Estimates for ideal, clean interfaces

TiIr3(110) (Pm-3m) deposited on TaRu(101) (P4/mmm)
functional: ML-estimated r²SCAN+rVV10
work of separation: 5.63 J/m²

FeB(210) (Pnma) deposited on CoB(110) (Pnma)
functional: ML-estimated r²SCAN+rVV10
work of separation: 3.72 J/m²